Neural-network predictions for real and hypothetical materials (not simulated directly).

Q: What does ML-r2SCAN give for monoclinic Ni6PtW3Au2 (Pm, no. 6)?
A: The imaginary part of the dielectric constant due to interband transitions at 0.5 eV is 74.

Q: What does ML-r2SCAN give for Y4Co3Ag2Pd15 (Ccce)?
A: The imaginary part of the dielectric constant due to interband transitions at 0.5 eV is 75.

Q: What does ML-r2SCAN give for TiGePtGa (F-43m)?
A: The imaginary part of the dielectric constant due to interband transitions at 0.5 eV is 35.5.

Task: estimate the ML-r2SCAN result for orthorhombic YCu4Al (Cmmm, no. 65).
Answer: imaginary part of the dielectric constant due to interband transitions at 0.5 eV 81

Q: What does ML-r2SCAN give for orthorhombic CaPtGe2 (Immm, no. 71)?
A: The imaginary part of the dielectric constant due to interband transitions at 0.5 eV is 35.9.

Q: What does ML-r2SCAN give for trigonal NbIn6Pt2Rh2 (P-3m1, no. 164)?
A: The imaginary part of the dielectric constant due to interband transitions at 0.5 eV is 60.

Task: estimate the ML-r2SCAN result for orthorhombic HfSc2MnB8 (Cmmm, no. 65).
Answer: imaginary part of the dielectric constant due to interband transitions at 0.5 eV 37.0

Q: What does ML-r2SCAN+rVV10 give for orthorhombic In5Ge2P2 (Cmce, no. 64)?
A: The imaginary part of the dielectric constant due to interband transitions at 0.5 eV is 46.

Task: estimate the ML-r2SCAN result for Hf2La (I4/mmm).
Answer: imaginary part of the dielectric constant due to interband transitions at 0.5 eV 57

Task: estimate the ML-r2SCAN result for Ca3Mg2Pt4 (C2/m).
Answer: imaginary part of the dielectric constant due to interband transitions at 0.5 eV 54

Task: estimate the ML-r2SCAN result for hexagonal Np2CaAc6 (P6/mmm, no. 191).
Answer: imaginary part of the dielectric constant due to interband transitions at 0.5 eV 76

Q: What does ML-r2SCAN give for tetragonal Sc2Ir4AlZn3 (P-4m2, no. 115)?
A: The imaginary part of the dielectric constant due to interband transitions at 0.5 eV is 54.

Task: estimate the ML-r2SCAN result for triclinic MgCrGa5FeRu (P1, no. 1).
Answer: imaginary part of the dielectric constant due to interband transitions at 0.5 eV 34.7

Q: What does ML-r2SCAN give for Ba2Zn15Al2 (R-3m)?
A: The imaginary part of the dielectric constant due to interband transitions at 0.5 eV is 87.

Task: estimate the ML-r2SCAN result for Ti6Al2ZnTe3C3 (Pmmm).
Answer: imaginary part of the dielectric constant due to interband transitions at 0.5 eV 36.9

Q: What does ML-r2SCAN give for TiNb2Pd (P4mm)?
A: The imaginary part of the dielectric constant due to interband transitions at 0.5 eV is 96.

Q: What does ML-r2SCAN give for PdZnSb2 (P-3m1)?
A: The imaginary part of the dielectric constant due to interband transitions at 0.5 eV is 71.

Task: estimate the ML-r2SCAN result for tetragonal Ba2Pt4AgSn3 (P-4m2, no. 115).
Answer: imaginary part of the dielectric constant due to interband transitions at 0.5 eV 64

Q: What does ML-r2SCAN give for trigonal NdPbSe4 (P-3m1, no. 164)?
A: The imaginary part of the dielectric constant due to interband transitions at 0.5 eV is 11.7.

Task: estimate the ML-r2SCAN result for LaTa8Ir15Pd7 (P4/mmm).
Answer: imaginary part of the dielectric constant due to interband transitions at 0.5 eV 58

Task: estimate the ML-r2SCAN result for tetragonal Sc10C3Zn4 (I4/mmm, no. 139).
Answer: imaginary part of the dielectric constant due to interband transitions at 0.5 eV 34.3

Task: estimate the ML-r2SCAN result for orthorhombic TiAg2Zn2 (Cmcm, no. 63).
Answer: imaginary part of the dielectric constant due to interband transitions at 0.5 eV 53

Task: estimate the ML-r2SCAN result for orthorhombic YAgAuZn2 (Imm2, no. 44).
Answer: imaginary part of the dielectric constant due to interband transitions at 0.5 eV 77

Task: estimate the ML-r2SCAN result for trigonal YCuPd2Zn2 (P-3m1, no. 164).
Answer: imaginary part of the dielectric constant due to interband transitions at 0.5 eV 86

Q: What does ML-r2SCAN give for tetragonal ClPd4Bi2 (I4/mcm, no. 140)?
A: The imaginary part of the dielectric constant due to interband transitions at 0.5 eV is 42.9.

Task: estimate the ML-r2SCAN result for orthorhombic BaFe2Si6 (Immm, no. 71).
Answer: imaginary part of the dielectric constant due to interband transitions at 0.5 eV 40.7

Task: estimate the ML-r2SCAN result for tetragonal ZrNi2Ge2 (I4/mmm, no. 139).
Answer: imaginary part of the dielectric constant due to interband transitions at 0.5 eV 35.4

Q: What does ML-r2SCAN give for MnSnPtZn (P-6)?
A: The imaginary part of the dielectric constant due to interband transitions at 0.5 eV is 51.

Q: What does ML-r2SCAN give for SiNiCuIn (F-43m)?
A: The imaginary part of the dielectric constant due to interband transitions at 0.5 eV is 22.3.

Task: estimate the ML-r2SCAN result for cubic Nb6SnP (Pm-3, no. 200).
Answer: imaginary part of the dielectric constant due to interband transitions at 0.5 eV 89

Task: estimate the ML-r2SCAN result for Sb11Se16 (P-4m2).
Answer: imaginary part of the dielectric constant due to interband transitions at 0.5 eV 12.1

Q: What does ML-r2SCAN give for Au4Tl2Si (C2/m)?
A: The imaginary part of the dielectric constant due to interband transitions at 0.5 eV is 53.